Properties predicted by machine learning for known or invented materials (not first-principles results)

We ran ML-r²SCAN on the (001) facet of Y5PSe4 in I4/mmm, no. 139 and found that its WF is 2.6 eV.
We ran ML-HSE on Mg on U's site in Tl2UPu2S6 in C2/m (remark: further charges may be stable) and found that its (0/1-) charge transition level above the VBM is 0.3 eV.
We ran ML-r2SCAN+rVV10 on amorphous Hf-La-Y-O (cation ratio Hf:La:Y = 54:35:11) (remark: a learned potential made the glass) and found that its formation energy per atom is -3.8 eV/atom.
When BaSiAg2GeS12 in Pmn21, no. 31 is calculated with ML-r²SCAN, the bulk modulus K is 27 GPa.